These calculated values have been blurred a little, so none is exact.

The valence-band edge of In0.5Al0.5As above that of In0.5Ga0.5As for the interface of In0.5Al0.5As on In0.5Ga0.5As(001), according to approximate r²SCAN, is -0.26 eV.
The approximate r²SCAN prediction for the grain boundary segregation energy for the lowest-energy site of H in Cu at 850 K is -0.53 eV.
Within approximate r²SCAN, the barrier to long-range migration in three dimensions for vacancy-assisted diffusion of substitutional aluminum on boron sites in zincblende boron arsenide (No. 216, q = -3) (remark: The r2SCAN search in 216 sites also met a path whose top is at only about 3.4 eV) comes to 3.7 eV.
If approximate r²SCAN is used for crystalline MoTiN2 on amorphous HfSiO4 with 7 O/nm² between them (remark: a learned potential made the glass), the resulting unrelaxed W_sep is about 2.0 J/m².
Our approximate r²SCAN estimate of the E_m in the (0 0 1) plane for Sb migration by the interstitial mechanism in BeO (P63mc, wurtzite, charge -1) is 1.07 eV.
The approximate HSE06 data give the ΔE_seg (bulk Ge → interface) for Na as an interstitial at the interface of Ge on Si(001) (1.69×10¹⁴ per cm²) as -0.06 eV.
What does approximate HSE06 give for the partition energy E_part (in In0.5Ga0.5As − in InP) of a substitutional Sn impurity (Ga or In site) at the In0.5Ga0.5As/InP(001) interface (1.43×10¹⁴ atoms/cm²)? about -0.3 eV.
Note that the approximate r2SCAN+rVV10 with HSE06 band edges conduction-band edge of BiClTe above that of In2Se3-tet for BiClTe/In2Se3-tet bilayer is -0.26 eV.
